Estimated by a model fitted to DFT

[estimated HSE06] h-BN (P6_3/mmc, No. 194), N-Ta pair (N(B)–Ta(B)) (remark: shallow levels aren't counted): transition level above valence band (+1/0) = 2.85 eV
[ML-predicted HSE06] theta-Al2O3, Be-Sn pair (Be(Al)–Sn(Al)) (remark: shallow levels aren't counted): transition level above valence band (0/-2) = 5.55 eV
[ML-predicted HSE06] magnesium oxide (MgO), Sb-vacancy pair (Sb(Mg)–Va(Mg)) (remark: shallow levels aren't counted): transition level above valence band (+2/+1) = 0.17 eV
[ML-estimated HSE06] monoclinic HfO2 (P2_1/c, No. 14), B-Co pair (B(Hf)–Co(i)) (remark: shallow levels aren't counted): transition level above valence band (+3/+2) = 0.19 eV